Learned estimates of DFT results for real and hypothetical materials.

ML-r2SCAN meta-GGA predicts that LaYPd4Al2 (P-6m2) has a bulk-to-shear modulus ratio of 2.82.
ML-r2SCAN meta-GGA gives RhNb₅Ta₆ (Immm, No. 71) an energy of formation including the spin-orbit interaction of -0.12 eV per atom.
ML-r2SCAN+rVV10 predicts that a-SiO₂–BaO (78 mol% SiO₂, 22 mol% BaO) (remark: a learned potential made the glass) has a mean nearest-neighbour bond distance of 2.034 Å.
ML-r2SCAN meta-GGA predicts that Mn₃Yb₃C (Fd-3m, No. 227) has a magnitude of the spin polarisation P at the Fermi energy of 3.3 %.